Crystal & Symmetry & System & Theory & Ionization energy [eV] \\
\hline
barium tin sulfide Ba$_2$SnS$_4$ & No. 62 & (001)-oriented surface, from the bulk band edges & ML-HSE06 & 5.20 \\
CaNb$_2$O$_3$(AsO$_4$)$_2$ & No. 15 & (001)-oriented surface, from the bulk band edges & ML-r²SCAN & 7.57 \\
hafnium zirconium iodide HfZrI$_4$ & No. 109 & (100)-oriented surface, from the bulk band edges & ML-r²SCAN & 4.03 \\
ZnAl$_2$P$_2$S & No. 31 & (010)-oriented surface, from the bulk band edges & ML-HSE06 & 6.00 \\
Cs3BiO3 & P21/c & (100) surface, from the bulk band edges & ML-r²SCAN & 3.04 \\
rubidium chromium uranium oxide Rb$_2$Cr$_2$UO$_{10}$ & No. 146 & (0001)-oriented surface, from the bulk band edges & ML-r²SCAN & 6.44 \\
Ag$_2$GeTe$_2$S & No. 36 & (110)-oriented surface, from the bulk band edges & ML-HSE06 & 5.45 \\
BiGaSb$_2$O$_8$ & No. 15 & (001)-oriented surface, from the bulk band edges & ML-HSE06 & 6.96 \\
Cs$_4$MnCo$_3$C$_8$O$_{24}$ & No. 4 & (101)-oriented surface, from the bulk band edges & ML-HSE06 & 6.66 \\
barium bismuth oxide BaBi$_2$O$_6$ & No. 162 & (0001)-oriented surface, from the bulk band edges & ML-HSE06 & 6.06 \\
yttrium niobium nitride YNbN$_2$ & No. 194 & (10$\bar{1}$0)-oriented surface, from the bulk band edges & ML-HSE06 & 2.81 \\
Cs$_2$P$_2$Se$_6$ & No. 164 & (0001)-oriented surface, from the bulk band edges & ML-r2SCAN+rVV10 & 4.55 \\
germanium oxide (GeO$_2$) & No. 92 & (100)-oriented surface, from the bulk band edges & ML-r²SCAN & 9.12 \\
BiAu5S4 & P-1 & (001) surface, from the bulk band edges & ML-r2SCAN+rVV10 & 5.39 \\
MgMnSnAs4 & I41/acd & (110) surface, from the bulk band edges & ML-r²SCAN & 5.02 \\
HfTiMoO7 & P21/m & (001) surface, from the bulk band edges & ML-HSE06 & 9.28 \\
strontium gallium selenide SrGa$_4$Se$_7$ & No. 31 & (110)-oriented surface, from the bulk band edges & ML-r²SCAN & 6.05 \\
SnP2Pt2S6O8 & R3m & (02-21) surface, from the bulk band edges & ML-r2SCAN+U & 6.47 \\
Be$_2$Ge$_2$As$_3$N & No. 5 & (100)-oriented surface, from the bulk band edges & ML-HSE06 & 5.31 \\
chlorine oxide trifluoride (ClOF$_3$) & No. 19 & (010)-oriented surface, from the bulk band edges & ML-r2SCAN+rVV10 & 9.09 \\
Li$_4$TeO$_5$ & No. 15 & (100)-oriented surface, from the bulk band edges & ML-HSE06 & 6.83 \\
yttrium chromium nitride Y$_2$CrN$_4$ & No. 62 & (001)-oriented surface, from the bulk band edges & ML-HSE06 & 5.29 \\
lanthanum niobium oxide LaNb$_7$O$_{19}$ & No. 150 & (10$\bar{1}$0)-oriented surface, from the bulk band edges & ML-HSE06 & 7.81 \\
Gd8Nb7O28(PO4) & C2 & (101) surface, from the bulk band edges & ML-r²SCAN & 7.22 \\